crystal, space group, system, method, energy required to interchange two atoms on nearby lattice sites [eV]
La2Co4Ge3As, P4mm, "La and Co on each other's sites, charge: 0", ML-r2SCAN meta-GGA, 4.44
cubic CaAg, "Pm-3m, No. 221", "(Ca_Ag + Ag_Ca) defect complex, charge: 0", ML-r2SCAN meta-GGA, 1.75
monoclinic Sr2Ga6Fe3Ge7, "C2/c, No. 15", "(Ga_Ge + Ge_Ga) defect complex, charge: 0", ML-r2SCAN meta-GGA, 0.13
monoclinic Hf6N5, "C2/m, No. 12", "(Hf_N + N_Hf) defect complex, charge: 0", ML-r²SCAN+rVV10, 8.88